Neural-network predictions (not calculations)

ML-GW (G0W0@HSE06) predicts that CrF6GaIn (space group C2, #5) has a predicted band gap of 5.28 eV. ML-r2SCAN and r2SCAN+rVV10 gives As10BaCd3Sr (space group P3, #143) an ε(0) of 16.9. ML-r²SCAN predicts that Ag2AlBS5Sr2Te (space group P-1, #2) has an average electron effective mass of 0.55 mₑ. ML-r2SCAN+U predicts that BiNbIrO6 (space group P21/m) has a hole effective mass m_h* of 2.21 mₑ.